Properties predicted by machine learning for known or invented materials (not first-principles results)

When CoNiZn6 [I4/mmm] is calculated with ML-DFT (r2SCAN), the plasma energy is 5.22 eV.

We ran ML-r2SCAN+rVV10 on BaSc₃Te₄ [Cmmm] and found that its plasma energy is 3.53 eV.

When Li₂PmTl [Fm-3m] is calculated with ML-r2SCAN+rVV10, the plasma energy is 1.68 eV.

When AgMg₃Ni [Cmcm] is calculated with ML-DFT (r2SCAN), the plasma energy is 6.16 eV.

When Sr6BiO8 [Fm-3m] is calculated with ML-DFT (r2SCAN), the plasma energy is 1.13 eV.

When Ag₅Au₅Pd₄Zn₇ [Fm-3m] is calculated with ML-DFT (r2SCAN), the plasma energy is 6.48 eV.

We ran ML-r2SCAN+rVV10 on GeSc₄SnTe₂ [I-4m2] and found that its plasma energy is 1.97 eV.

We ran ML-DFT (r2SCAN) on Mg4Mn6Fe5Sn5 [C2/m] and found that its plasma energy is 2.05 eV.